Neural-network predictions.

Formula; Symmetry; Theory; sub-bandgap reflectance
hexagonal Ga2(HPO3)3 (gallium phosphite); P6_3/m; ML-r2SCAN; 0.0557
Na2CrOF5; Cmcm; ML-HSE06; 0.0366
monoclinic Sr3Ga2N4; C2/c; ML-HSE06; 0.161
monoclinic SbCsO3; C2/c; ML-HSE06; 0.0590
orthorhombic ScTi3O6; Cmce; ML-r2SCAN+U and HSE06; 0.156
triclinic LaCaN3; P1; ML-r2SCAN; 0.260
monoclinic LuThF7; P2_1; ML-r2SCAN; 0.0478
trigonal Ba2In4AsP3; P3m1; ML-r2SCAN and r2SCAN+rVV10; 0.285
Cs2Be2O3; R-3c; ML-HSE06; 0.0596
Sr2Mo3O8; P63mc; ML-r2SCAN+U and HSE06; 0.125
Ca2ZrZn2O6; R3c; ML-HSE06; 0.097
tetragonal CaZnSn2P4; I-4; ML-r2SCAN; 0.256
monoclinic PrMoO4Cl; C2/m; ML-HSE06; 0.083
triclinic K12NdNb7O25; P1; ML-HSE06; 0.070
cubic Cu2TeBr6; Pa-3; ML-HSE06; 0.159
orthorhombic BaBe2Ge2S7; Pmn2_1; ML-HSE06; 0.150
trigonal ReZr2Se6; P-3m1; ML-r2SCAN+U+rVV10 and HSE06; 0.284
Ca11Ga14O32; C2; ML-HSE06; 0.0671
triclinic SiTeSe2; P1; ML-r2SCAN and r2SCAN+rVV10; 0.202
rhombohedral PbSrF6; R-3; ML-r2SCAN; 0.0370
orthorhombic TlN2O2Cl7; Pmmn; ML-HSE06; 0.080
monoclinic LaBiV2O8; C2/c; ML-r2SCAN; 0.138
orthorhombic CuC2Se2O6F6; Pmm2; ML-HSE06; 0.0504
rhombohedral NiSiF6 (nickel hexafluorosilicate); R-3; ML-r2SCAN+U and HSE06; 0.0345